According to ML-DFT-r2SCAN, a-Al2O3 covered by crystalline HfWN2, with 7 interfacial O atoms per nm² (remark: a learned potential made the glass; this method failed a lab check) has an effective work function of the metal on the dielectric of 5.10 eV.
At the ML-DFT-r2SCAN level, a-Al2O3 covered by crystalline Al3V (remark: a learned potential made the glass; this method failed a lab check) shows an effective work function of the metal on the dielectric of 3.65 eV.
At the ML-DFT-r2SCAN level, a-HfO2 covered by crystalline W3TiN4, with 2 interfacial O atoms per nm² (remark: a learned potential made the glass; this method failed a lab check) shows an effective work function of the metal on the dielectric of 4.20 eV.
According to ML-DFT-r2SCAN, a-ZrO2 covered by crystalline V3Ru, with 4.5 interfacial O atoms per nm² (remark: a learned potential made the glass; this method failed a lab check) has an effective work function of the metal on the dielectric of 3.95 eV.
According to ML-DFT-r2SCAN, a-HfO2 covered by IrTa, with 2 interfacial O atoms per nm² (remark: a learned potential made the glass; this method failed a lab check) has an effective work function of the metal on the dielectric of 4.21 eV.
At the ML-DFT-r2SCAN level, a-ZrO2 covered by largely disordered Al3Pt, with 2 interfacial O atoms per nm² (remark: a learned potential made the glass; this method failed a lab check) shows an effective work function of the metal on the dielectric of 3.56 eV.
According to ML-DFT-r2SCAN, ReGa on amorphous SiO2 (remark: a learned potential made the glass; this method failed a lab check) has an effective work function of the metal on the dielectric of 4.23 eV.
At the ML-DFT-r2SCAN level, a-HfO2 covered by Ba3Ir (remark: a learned potential made the glass; this method failed a lab check) shows an effective work function of the metal on the dielectric of 3.24 eV.
At the ML-DFT-r2SCAN level, a-Al2O3 covered by crystalline NbWC2 (remark: a learned potential made the glass; this method failed a lab check) shows an effective work function of the metal on the dielectric of 4.07 eV.
According to ML-DFT-r2SCAN, a-HfO2 covered by largely disordered Ca3Mo (remark: a learned potential made the glass; this method failed a lab check) has an effective work function of the metal on the dielectric of 3.31 eV.
At the ML-DFT-r2SCAN level, a-HfO2 covered by crystalline ReBa (remark: a learned potential made the glass; this method failed a lab check) shows an effective work function of the metal on the dielectric of 3.28 eV.
According to ML-DFT-r2SCAN, a-ZrO2 covered by RhPd (remark: a learned potential made the glass; this method failed a lab check) has an effective work function of the metal on the dielectric of 4.83 eV.